Predictions of a model fitted to DFT for materials that may not exist (not simulated directly).

- Al₆Cr₃Mg₂PtSn in P-6: ML-r2SCAN estimated energy gap 0.00 eV
- Zn21Ge7Te16As21Rh8 in P1: ML-OFR2 estimated energy gap 0.00 eV
- Ge₂La₆Zn in P-1: ML-PBEsol estimated energy gap 0.00 eV
- Ca₄IrO₈V in Cmmm: ML-r2SCAN+U estimated energy gap 0.35 eV
- Fr2Ti3O4F10 in P4/mmm: ML-r2SCAN estimated energy gap 2.24 eV
- Mo7Ge in Pm-3: ML-r2SCAN estimated energy gap 0.00 eV
- Ce₂O₆S₂Sn₂Sr₃ in P2₁: ML-r2SCAN estimated energy gap 0.35 eV
- Au₄SbSn in P1: ML-r2SCAN estimated energy gap 0.00 eV
- LiRu7O in Imm2: ML-r2SCAN estimated energy gap 0.00 eV
- BaNiO₂ in Pnma: ML-TASK estimated energy gap 1.47 eV
- GaMgRu in I4mm: ML-r2SCAN estimated energy gap 0.00 eV
- Ga₅V₄ in I4/mmm: ML-r2SCAN+rVV10 estimated energy gap 0.00 eV